Estimated by a model fitted to DFT

Q: What does surrogate r2SCAN give for the interstitial Ta atom carrying total charge +5 in SiC [P63mc] (4H)?
A: The hopping barrier for long-range diffusion is 2.27 eV.